## CoN in P6₃mc, no. 186, (11-20) surface plane, from the bulk band edges
ML-HSE06 hybrid DFT results
ionisation energy: 5.68 eV

## Sc₄AlSeO in P6₃22, no. 182, neutral Al vacancy defect (VAl), Al-rich
ML-r2SCAN meta-GGA results
formation energy E_f: 2.67 eV

## Mg₆Ti₈C₇ in P-3m1, no. 164
ML-r2SCAN meta-GGA results
estimated energy band gap: 0.00 eV

## Ti₅VCrBi in Pmm2, no. 25, (001) surface plane
an ML model of the study of adsorption in HSE06 (starting from r2SCAN's structures) results
CO adsorption energy (HSE06): -3.49 eV

## Mn₂₄Co₅Ru₂₄Pt₅ in I4₁/amd, no. 141
ML-r2SCAN meta-GGA results
formation enthalpy: -0.16 eV atom⁻¹

## Cs3TiCl7 in P4/mbm, (110) surface, from the bulk band edges
ML-HSE06 hybrid DFT results
ionisation energy: 6.48 eV

## SrTh₂B₂O₈ in P-3, no. 147
ML-r2SCAN+rVV10 results
shear modulus: 66 GPa

## ML WSSe (S side down) supported on TiS₂
ML-r2SCAN+rVV10 results
ideal work of separation (unrelaxed): 0.29 J/m2